Learned estimates of DFT results (not calculations)

ML-r2SCAN+rVV10 run on cubic Ni3Si(100)/hexagonal K3Sb(10-11) interface (remark: this method failed a lab check) finished: work of separation (WoS) = 1.36 J/m2
ML-r2SCAN+rVV10 run on Ca2MgIn2As4 (Pc) finished: effective mass of a hole (m*_h) = 0.42 m₀
ML-r2SCAN run on ZrRu2/O-terminated diamond(001) finished: energy per unit interface area = -3.91 J/m2
an ML model of the study of a defect (r2SCAN+rVV10, against HSE06's band edges) run on LiAl2AsS2 (I-4m2), N on S's site (remark: further charges may be stable) finished: energy of formation of the defect with the Fermi energy at the gap centre, in the growth limit that favours it = 1.80 eV